formula	symmetry	system	method	remark	result
YTa6Nb31N35	I4/mmm	-	ML-r²SCAN	-	predicted bandgap 0.00 eV
junction between β-AlxIn1−xGaO3 (x = 0.5) and β-Al0.25In0.25Ga1.5O3, (−201) orientation, at the in-plane lattice constant of β-Ga2O3	-	-	an ML model of a dielectric-dependent hybrid+SOC	this method failed a lab check	conduction band lineup (β-Al0.25In0.25Ga1.5O3 measured from β-Al0.5In0.5GaO3) 0.01 eV
La3Rh7Ir2	R-3m	Rh and Ir on each other's sites, charge: 0	ML-r²SCAN	-	site-exchange energy for two neighboring atoms -0.10 eV
amorphous Ge26As20In5S49	-	-	ML-r²SCAN+rVV10	a learned potential made the glass	formation energy per atom (E_form) -0.19 eV atom⁻¹
film of Ta3Ir on amorphous HfO2, with 7 interfacial O atoms per nm²	-	-	ML-r²SCAN	a learned potential made the glass; this method failed a lab check	effective gate work function φ_m,eff 4.09 eV
triclinic Ag1 F4 La1	P-1	-	ML-r²SCAN+U	-	heat of formation -3.40 eV atom⁻¹
orthorhombic As1 K1 Mg2 Rb6 S10 Te9	Cmm2	-	ML-HSE	-	predicted bandgap 1.58 eV
ZrTe3 homobilayer	-	-	ML-r²SCAN+rVV10	this method failed a lab check	ideal work of separation 0.376 J m-2
trigonal As1 Bi13 In4 Sr2	P3m1	-	ML-r²SCAN	-	K_0 29.8 GPa
ZrTe2/1L SnSe contact	-	-	ML-r²SCAN+rVV10 with HSE06 band edges	this method failed a lab check	electron Schottky barrier 1.46 eV
monoclinic Ag2 Cd1 Se2 Sn1 Te2	C2	(100) face	an ML model of the study of adsorption in HSE06+D4 (starting from r²SCAN+rVV10's structures)	-	ΔE_ads(CO) at the HSE06-D4 level -0.24 eV
orthorhombic Ca2 Nb2 O10 W1	Pbca	migration of the Ca interstitial, ion charge: 2, path: the easiest	ML-HSE06 on a learned potential's paths	-	activation energy for migration 0.87 eV
junction between KNbxSb1−xO3 (x = 0.5) and SrxPb1−xHfO3 (x = 0.5), (001) orientation, at the in-plane lattice constant of SrTiO3	-	-	an ML model of a dielectric-dependent hybrid+SOC	this method failed a lab check	valence band lineup (KNb0.5Sb0.5O3 measured from Sr0.5Pb0.5HfO3) -1.39 eV
amorphous In-W-Si-O (cation ratio In:W:Si = 69:26:5)	-	-	ML-r²SCAN+rVV10	a learned potential made the glass	formation energy per atom (E_form) -2.01 eV atom⁻¹
monoclinic Ge2 Ho2 Os1	C2/m	-	ML-r²SCAN	-	shear modulus 61 GPa
orthorhombic Ca1 In1 O2	Pna21	-	ML-r²SCAN	-	effective mass of electrons 1.03 mₑ
GeSe2	P21/c	As on Se's site	ML-HSE	further charges may be stable	acceptor level (-1/0) above E_v 1.41 eV
monoclinic P2 Rb2 S7 Si1	C2/m	-	ML-r²SCAN+rVV10	-	effective mass of electrons 1.39 mₑ
In0.1875Al0.8125As/InAs0.1875P0.8125 on In0.375Ga0.625As(001)	-	-	ML-HSE06+SOC	this method failed a lab check	conduction band lineup (InAs0.1875P0.8125 measured from In0.1875Al0.8125As) -0.58 eV
amorphous germanium-antimony-selenium (22 at.% Ge, 17 at.% Sb and 61 at.% Se)	-	-	ML-HSE	a learned potential made the glass	predicted gap without tail states 2.11 eV
tetragonal Co1 Cr1 Ni1 O4	P4122	300 K	ML-r²SCAN+U	-	lattice contribution to thermal conductivity in the isotopically pure limit 26.6 W/(m K)
CuS/Si(001), with Y segregation	-	-	ML-r²SCAN with HSE06 band edges	this method failed a lab check	electron Schottky barrier 0.19 eV
NiSi2(111)/1L GaTe contact	-	-	ML-r²SCAN+rVV10	-	unrelaxed interfacial cleavage energy 0.31 J m-2
tetragonal Ag2 Cd1 Se4 Sn1	I-42m	(001) face, from the bulk band edges	ML-HSE	-	E_vac − E_VBM 5.50 eV
cubic ordered Mg0.9375Zn0.0625S	Im-3m	-	ML-r²SCAN	-	electronic part of the relative permittivity at the r²SCAN level 5.09
monoclinic Ag3 Al1 As1 Bi1 Ti6	P2	-	ML-r²SCAN	-	K_0 112 GPa
cubic Fe3 Pd1	Pm-3m	(221) face	ML-r²SCAN	-	WF 4.29 eV
trigonal O2 S1 Tm2	P-3m1	-	ML-r²SCAN	-	electronic part of the relative permittivity (ε_el) 4.72
BiBN2	I-42d	neutral B vacancy, B-rich	ML-r²SCAN	-	E_form 4.61 eV
trigonal Al3 In2 Sn1 Sr6	P3m1	-	ML-r²SCAN	-	shear modulus 20.8 GPa
monoclinic Pt2 Sb3 Tl1	Pm	-	ML-r²SCAN	-	K_0 93 GPa
Pnma SrIn2O4(001) on Fm-3m HgF2(110)	-	-	ML-r²SCAN+rVV10	this method failed a lab check	work of separation W_sep 1.53 J m-2